Estimates, from a fitted model

# ML-estimated room-temperature thermal conductivity [W/(cm K)]; ML-estimated melting point [K]
O0.59Ti0.41CoSb: 0.0328 1390
Ba0.8722Ca0.0178P12Ir4: 0.079 1855
Rb2Sr3P4Se14: 0.0073 966
Ho5(SnSe)2: 0.078 1978
Gd6MoO12: 0.0185 2183
AlTeAsOF12: 0.0140 444
SO: 0.0433 289
Sr4Hf3O10: 0.0309 2739
Ca1.004Mg0.0982Zn0.8838Fe0.011Mn0.003C2O6: 0.0361 1231
AuBiSO: 0.0089 1155
LiY0.7Lu0.3F4: 0.0432 1121
Sc2CsTe4: 0.0201 1331
Nb0.98Er0.02Ge3 [No. 221]: 0.183 1514
In2N4O3Si3: 0.111 1889
Er2Pt12P7: 0.077 1537
Zn2Ga2O5: 0.121 1885
LaRuSe2O: 0.0155 1485
SrH2Se2 [No. 164]: 0.0293 767
InGeO3: 0.170 1744
Fe2W0.92Mo0.08O6: 0.063 1606
EuSe3 [No. 113]: 0.0157 1146
Mg2Ge0.51Si0.49 [Fm-3m]: 0.0400 1340
Y3Co3Sb4: 0.0278 1707
SiGeTe3: 0.0131 774